Predictions of a model fitted to DFT for materials that may not exist:

With ML-r2SCAN+rVV10 with HSE06 band edges, we obtain for Sr₂Si(010) grown on CdTe(111)A, lattice match 2 an E_v(Sr₂Si) - E_v(CdTe) of 1.0 eV.
With ML-r2SCAN+rVV10 with HSE06 band edges, we obtain for HoN(100) grown on ZnSe(110) (remark: 4f levels left out) an E_v(HoN) - E_v(ZnSe) of 0.6 eV.
Calculations on Nb₂O₅(100) grown on Er₂O₂Se(0001) with ML-r2SCAN+rVV10 with HSE06 band edges (remark: 4f levels left out) yield an E_v(Nb₂O₅) - E_v(Er₂O₂Se) of -2.7 eV.
With ML-r2SCAN+rVV10 with HSE06 band edges, we obtain for HfGeTe₄(010) grown on Sc₂Se₃(001) an E_v(HfGeTe₄) - E_v(Sc₂Se₃) of 0.4 eV.